Task: estimate the ML-r2SCAN result for amorphous Sn0.6P0.29Zn0.11O2.04 (remark: a learned potential made the glass).
Answer: ε_s 11.0

Q: What does ML-HSE06 + SOC give for the interface of In0.0625Al0.8125Ga0.125As with Ge, pseudomorphic on In0.625Al0.375As(001) (remark: this method failed a lab check)?
A: The ΔE_v (In0.0625Al0.8125Ga0.125As relative to Ge) is -0.98 eV.

Q: What does ML-r2SCAN give for Ba3MoN4 in Pmn2_1 (calculated at 300 K)?
A: The phonon thermal conductivity of the isotopically pure crystal is 2.08 W/m-K.

Task: estimate the ML model of a learned potential result for amorphous Si0.72La0.19Nb0.09O1.95.
Answer: volumetric mass density 3.19 g/cm3

Q: What does ML-r2SCAN, quasi-harmonic to first order give for Cs3TaP8 in I4/mcm?
A: The direction-averaged linear expansion coefficient α_L(300 K) computed with the r2SCAN functional is 26.3 ppm/°C.

Task: estimate the ML-r2SCAN+rVV10 with HSE06 band edges result for a film of Bi(0001) on baddeleyite-type ZrO2(111).
Answer: Schottky barrier height for electrons 1.42 eV

Q: What does ML-r2SCAN+rVV10 with HSE06 band edges give for R-3m GeSb2Te4(0001) on Pmc21 InGaN2(010) [wurtzite (10-10)]?
A: The ΔE_v (GeSb2Te4 relative to InGaN2) is 1.11 eV.

Task: estimate the ML-r2SCAN with HSE06's shift result for amorphous Si59B34Sr7 oxide (remark: a learned potential made the glass; this method failed a lab check).
Answer: estimated optical band gap E_g from the Tauc plot 7.41 eV

Task: estimate the ML-r2SCAN with HSE06 band edges result for Sb at the Ge position (Sb_Ge) in Cd2GeSiP4 in I-4 (remark: further charges may be stable).
Answer: charge-state transition level (0/-1) referenced to the VBM 1.78 eV

Task: estimate the ML-r2SCAN result for RbPO3NH3 in Pmm2.
Answer: m_e* 0.50 m_0

Q: What does ML-HSE06 give for RaCdAs2O7 in P-1?
A: The optical permittivity ε_opt is 3.07.

Task: estimate the ML-r2SCAN result for amorphous Hf0.59Bi0.22Nb0.19O1.98 (remark: a learned potential made the glass).
Answer: ε_s 22.1

Q: What does ML-PBEsol give for Cu3V(PO4)4 in P4/nmm?
A: The G is 41.6 GPa.

Task: estimate the ML-r2SCAN result for a neutral O monovacancy (V_O) in Ta2S2O11 in Fddd (μ_O at the O-rich limit).
Answer: defect formation enthalpy ΔH_f 2.38 eV

Q: What does ML-r2SCAN give for amorphous Nb0.51Ti0.28Zr0.21O2.25 (remark: a learned potential made the glass)?
A: The ε_s is 25.3.

Q: What does ML-r2SCAN give for Na2O (disodium oxide) in P4_2/mnm?
A: The low-frequency dielectric constant is 6.38.